# A fitted model's guesses for possibly hypothetical materials (not simulated directly)

Compound; Symmetry; Theory; Result
Al4Cd9Fe2O18; Cmce; ML-r2SCAN+U and HSE06; IIR of the strongest band 3072 km/mol
BBaGa2Ru2; P4/mmm; ML-r2SCAN; absorptive part of the interband relative permittivity at 1 eV 17.9